These calculated values have been blurred a little, so none is exact

When substitutional Nb on the Mo sublattice paired with a vacancy on the Mo site in 2H-MoS2 (P63/mmc) is calculated with approximate HSE06, the complex binding energy for total charge 0 is 0.83 eV.
We ran approximate HSE06 on Al on Si's site next to a vacancy of Si in 4H-SiC (P63mc) (remark: Al_Si–v_Si can rearrange into a lower defect; v_Si can rearrange into a lower defect) and found that its defect-pair binding energy for Al_Si(-1) + v_Si(-1) → Al_Si–v_Si(-2) is -0.54 eV.
We ran approximate HSE06 on interstitial H beside Re substituting for W in tungstenite (WS2) (P63/mmc) (remark: the donor level of Re_W is probably too deep) and found that its binding energy at E_F = the conduction band's bottom is 0.94 eV.
We ran approximate HSE06 on a complex of Fe on the Ga site and Sc in place of one Ga atom in wurtzite GaN (P63mc) and found that its energy released by the reaction Fe_Ga(0) + Sc_Ga(0) + h⁺ → Fe_Ga–Sc_Ga(+1) is 0.48 eV.